- CuSc3P2S2 (space group P-4m2), neutral P vacancy, P-rich: ML-r2SCAN unrelaxed formation energy 3.48 eV
- cubic Ta₄Mn₄FeSbIr (space group Pm3̄m, no. 221): ML-r2SCAN estimated band gap with spin-orbit coupling 0.00 eV
- V<sub>4</sub>Li<sub>2</sub>O<sub>11</sub> (space group C2/m, no. 12): ML-r2SCAN electron polaron binding 285 meV
- Y3Cu2Al4 (space group C2/m): ML-r2SCAN absorption of a small sphere in water (400 to 700 nm) 20.9 μm²/μm³
- RaP2O6 (space group P-31m): ML-r2SCAN distance to the next conduction band 1.64 eV
- Sn<sub>2</sub>PdRhY (space group I-4m2, no. 119): ML-r2SCAN reflectance (dip in reflectance) 36.2 %
- RuSrI<sub>6</sub> (space group Pmma, no. 51): ML-r2SCAN largest atomic moment 1.12 μB
- Bi<sub>2</sub>V<sub>2</sub>SmLaO<sub>11</sub> (space group P42<sub>1</sub>2, no. 90): ML-r2SCAN distance to the next valence band of its spin 0.000 eV
- C<sub>6</sub>H<sub>10</sub>EuCl<sub>3</sub>O<sub>11</sub>P<sub>2</sub> (space group C2/c, no. 15): ML-r2SCAN+rVV10 shifted to the HSE06 gap birefringence at 589 nm 0.206
- Zn<sub>3</sub>Ca<sub>4</sub>Si (space group Pmm2, no. 25): ML-r2SCAN density 3.08 g/cm³
- LuPaSiO6 (space group P-31c): ML-r2SCAN with spin–orbit coupling conduction spin splitting 0.0 meV
- Cr<sub>6</sub>MnYbXe<sub>3</sub>F<sub>35</sub> (space group P-1, no. 2): ML-r2SCAN+U net magnetic moment 0.168 μB/atom
- SiN glass (atomic ratio Si:N = 51:49, 2.539 g/cc): ML-r2SCAN with HSE06's shift (remark: a learned potential made the glass; this method failed a lab check) refractive index at 633 nm 2.393
- AlSn<sub>2</sub>V<sub>3</sub>P<sub>6</sub>O<sub>24</sub> (space group P1, no. 1): ML-r2SCAN+U shifted to the HSE06 gap birefringence at long wavelengths 0.056
- ZnAg<sub>5</sub>In<sub>6</sub> (space group P2/m, no. 10): ML-r2SCAN plasmonic quality −ε1/ε2 at 633 nm 1.63
- Cd<sub>2</sub>Sr<sub>2</sub>As<sub>2</sub>O (space group P6<sub>3</sub>/mmc, no. 194): ML-r2SCAN hydrostatic bulk modulus 57 GPa
- TiC(001)/TiN(001) interface: ML-r2SCAN+rVV10 (remark: this method failed a lab check) contact angle 100 degrees
- NbSc<sub>4</sub>N<sub>5</sub> (space group Immm, no. 71): ML-r2SCAN Debye temperature 867 K
- SnKRbS<sub>3</sub> (space group P-1, no. 2): ML-r2SCAN+rVV10 and r2SCAN strongest infrared line's intensity 264 km/mol
- H<sub>2</sub>In<sub>2</sub>Bi<sub>2</sub>Fe (space group C2/m, no. 12): ML-r2SCAN+rVV10 unscreened plasma energy of free electrons 2.96 eV
- C<sub>16</sub>H<sub>14</sub>NPS<sub>2</sub> (space group Pc, no. 7): ML-r2SCAN+rVV10 cohesive energy 5.02 eV/atom
- V<sub>3</sub>Mn<sub>2</sub>Si (space group R-3m, no. 166): ML-r2SCAN unscreened plasma energy of free electrons 3.20 eV
- InAgSi<sub>2</sub>As<sub>4</sub> (space group I-4, no. 82): ML-r2SCAN cohesive energy 3.38 eV/atom
- Sc2S3 (space group P21/m), Ag on Sc's site: ML-r2SCAN, against HSE06's band edges defect's deepest level, from the nearer band edge 0.82 eV
- Pd<sub>6</sub>Ir<sub>7</sub>ZnMn<sub>21</sub>Sc<sub>14</sub> (space group R3m, no. 160): ML-r2SCAN net magnetic moment 0.001 μB/atom
- Sr2Sn (space group Pnma), Co on Sn's site: ML-r2SCAN with HSE06 band edges (remark: further charges may be stable) transition level below conduction band (0/-1) 0.19 eV
- TaBiCa<sub>2</sub>O<sub>6</sub> (space group Cmc2<sub>1</sub>, no. 36), calculated at 300 K: ML-r2SCAN median lifetime (heat carriers) 2.75 ps
- Nb<sub>6</sub>BiS<sub>8</sub> (space group P-3, no. 147), (0001) surface: ML-r2SCAN tensile surface stress averaged over directions 0.27 N/m
- B2(CN2)3 (space group C2/m): ML-r2SCAN strongest infrared line 2317 cm-1
- monoclinic Fr₃Al₂BiI₁₂ (space group P2/m): ML-r2SCAN with spin–orbit coupling conduction spin splitting coefficient α 0.0000 eV Å
- triclinic Gd₂YCoS₆ (space group P1): ML-r2SCAN shifted to the HSE06 gap refractive index at 589 nm 3.29
- monoclinic SrYGeN₃ (space group Cc): ML-HSE06 density 5.27 g/cm³